Surrogate-model predictions

* 4H-SiC, N in interstitial configuration in the +1 charge state: surrogate r2SCAN activation energy for migration 2.41 eV
* θ-Al2O3 [C2/m], nearest-neighbour pair of one S atom in place of a host O atom and Na on the Al sublattice: ML-HSE06 (remark: shallow levels aren't counted) charge transition level (0/-1) below the conduction band minimum 3.84 eV
* anatase TiO2, chlorine atom occupying an oxygen site next to substitutional fluorine on the oxygen sublattice: ML-estimated HSE06 charge-conserving binding energy for Cl_O(+3) + F_O(+1) → Cl_O–F_O(+4) -0.15 eV
* monoclinic ZrO2 [P21/c], nearest-neighbor pair of niobium at a zirconium site and a chlorine atom occupying an oxygen site: estimated HSE06 pair binding energy (Cl_O(-1) + Nb_Zr(-1) → Cl_O–Nb_Zr(-2)) 0.53 eV